Estimates, from a fitted model

# ML-estimated modulus of rigidity [GPa]
TlTi3C2 is 109
YZn2Sn2As5 is 31.7
CoAlSr2 is 8.4
Fe7Al is 72
TbSiW2C is 99
Rb2CsVO4 (Cmc21) is 11.4
ZnP2Cl12 is 5.3
GaAgK2As2 is 16.2
Ta2NiB (P63/mmc) is 140
AlVB is 139
Zr0.95Hf0.05C0.97 is 168
In2Mn3H3O12 is 36.0
SrAg2As0.08P3.92O12 is 26.9
IPMo is 32.3
SBr4 is 4.77
Mn2GeP6Pb6O25 is 33.3
Al0.72Co6.32W0.88C0.08 is 101
Co4LaI is 30.8
Sn0.03Pt0.97F2 is 22.5
Pt0.8245Fe0.1455S2 is 36.0
Ba0.45Mg2.55Bi0.4975Sb1.4925Te0.01 is 20.5
Nd0.2Ti0.8B1.97 (P6/mmm) is 221
WNa2S2O6 (P21/c) is 19.3
Pd6RuNbFe2 is 77
FeMn is 83
Zr3Ce2 is 21.4
CuTe3 is 18.4
Al0.8Co6.2568Au0.0632W0.88 (Pm-3m) is 101
Sc3NaF10 is 38.4
BaH4SeO6 is 13.1
ZrMg2O4 is 88
SrH4SO6 is 15.2